{"compound": "body-centered tetragonal In(001) on rhombohedral NaInSe2(10-14)", "method": "ML-r²SCAN+rVV10", "remark": "this method failed a lab check", "work of separation [J/m²]": 0.48}
{"compound": "amorphous titanium yttrium tantalum oxide (Ti0.74Y0.16Ta0.1O1.97)", "method": "ML-r²SCAN+rVV10", "remark": "a learned potential made the glass", "Young's modulus [GPa]": 121}
{"compound": "NaGeO(AsO4)", "space_group": "No. 15", "system": "(100) face, from the bulk band edges", "method": "ML-HSE06", "ionization energy [eV]": 8.59}
{"compound": "Ge4As3", "space_group": "No. 166", "system": "interchange of one As atom and one Ge atom, charge: 0", "method": "ML-r²SCAN+rVV10", "energy to exchange two nearby atoms [eV]": 0.35}
{"compound": "TiP2Se6", "space_group": "Fdd2", "method": "ML-HSE06", "estimated band gap [eV]": 1.92}
{"compound": "stack with a mixed oxide of zirconium (75%) and samarium (25%) between amorphous SiO2 and amorphous HfO2", "method": "ML-r2SCAN", "remark": "a learned potential made the glass; this method failed a lab check; the HfO2 is largely crystalline", "threshold shift [V]": -0.192}
{"compound": "Ag2CaGeS4", "space_group": "Pc", "system": "(010) surface", "method": "ML-r²SCAN+rVV10", "surface energy [J/m²]": 0.46}
{"compound": "Ba3ZnRu2O9", "space_group": "P63/mmc", "system": "(10-10) surface, from the bulk band edges", "method": "ML-r²SCAN+U", "ionization energy [eV]": 4.30}
{"compound": "amorphous tantalum titanium zirconium niobium oxide (Ta0.63Ti0.2Zr0.12Nb0.05O2.34)", "method": "ML-r²SCAN+rVV10", "remark": "a learned potential made the glass", "density [g/cm³]": 6.63}
{"compound": "crystalline Ni3Al gate on a-SiO2", "method": "ML-r2SCAN", "remark": "a learned potential made the glass; this method failed a lab check", "effective work function [eV]": 4.55}
{"compound": "LaFe2B6(103) surface", "space_group": "No. 71", "method": "ML-r2SCAN", "surface energy [J/m²]": 1.93}
{"compound": "BaMn2AsP(114) surface", "space_group": "No. 107", "method": "ML-r²SCAN+rVV10", "ionization energy [eV]": 3.54}
{"compound": "Ru(0001) on B-ended ScB2(11−21) (aluminium diboride structure)", "method": "ML-r²SCAN+rVV10", "remark": "this method failed a lab check", "work of separation [J/m²]": 5.08}
{"compound": "Na10ZnCoAt3H12", "space_group": "No. 2", "method": "ML-r2SCAN", "hole mass [m_e]": 17.5}
{"compound": "MgB2C2", "space_group": "No. 55", "method": "ML-HSE06", "estimated band gap [eV]": 1.71}
{"compound": "RuGaAl(2-1-11) surface", "space_group": "No. 151", "method": "ML-r2SCAN", "work function [eV]": 4.64}
{"compound": "TiWC2", "space_group": "R-3m", "system": "(10-14) surface", "method": "ML-RPBE", "adsorption energy of H by RPBE [eV]": 0.09}
{"compound": "Nb(110)/ScPO4(100) interface", "method": "ML-r²SCAN+rVV10 with HSE06 band edges", "electron barrier [eV]": 1.81}
{"compound": "Y2TiO5", "space_group": "No. 62", "system": "neutral yttrium-site vacancy (V_{Y}), μ_Y at the Y-rich limit", "method": "ML-r2SCAN", "formation energy [eV]": 14.21}
{"compound": "SnBi", "space_group": "No. 69", "method": "ML-r²SCAN+rVV10", "plasma frequency [eV]": 8.44}
{"compound": "MoSSe monolayer (S side down) on a VS2 electrode", "method": "ML-r²SCAN+rVV10", "unrelaxed work of separation [J/m²]": 0.34}
{"compound": "β-Al0.25In0.5Ga1.25O3/β-Al0.75In0.25GaO3, coherently strained to (010)-oriented β-In0.25Ga1.75O3", "method": "an ML model of a dielectric-dependent hybrid + SOC", "remark": "this method failed a lab check", "electron barrier from the first layer into the second [eV]": 0.75}
{"compound": "In0.5625Al0.4375P/In0.0625Al0.9375As0.75P0.25, coherently strained to (001)-oriented In0.6875Al0.3125P", "method": "ML-HSE06 + SOC", "remark": "this method failed a lab check", "hole barrier from the first layer into the second [eV]": -0.16}
{"compound": "Ir", "space_group": "No. 194", "system": "dilute limit of Pd doping", "method": "ML-r2SCAN", "heat of solution from its element [eV]": 0.56}
{"compound": "LiSb2", "space_group": "R-3m", "method": "ML-HSE06+D3", "formation energy [eV per atom]": -0.23}
{"compound": "YPd4Pt", "space_group": "No. 12", "method": "ML-r2SCAN", "estimated band gap [eV]": 0.00}
{"compound": "CaHgSe2(0001) surface", "space_group": "No. 156", "method": "ML-r²SCAN+rVV10", "surface energy [J/m²]": 0.29}
{"compound": "NdAu2Ga2(112) surface", "space_group": "No. 129", "method": "an ML model of the study of adsorption in HSE06 (starting from r²SCAN's structures)", "adsorption energy of COOH by HSE06 [eV]": -1.16}
{"compound": "GaAs0.3125Sb0.6875/Al0.6875Ga0.3125As0.375Sb0.625 on InP(110)", "method": "ML-HSE06 + SOC", "remark": "this method failed a lab check", "electron barrier from the first layer into the second [eV]": 0.26}
{"compound": "Sb3OS3(10-10) surface", "space_group": "No. 176", "method": "ML-r²SCAN+rVV10", "surface energy [J/m²]": 0.22}
{"compound": "Ca2BiTe4", "space_group": "No. 227", "method": "ML-r2SCAN", "shear modulus [GPa]": 6.6}
{"compound": "K(110) on Ru-ended RuSi(111) (caesium chloride structure)", "method": "ML-r²SCAN+rVV10", "remark": "this method failed a lab check", "work of separation [J/m²]": 1.26}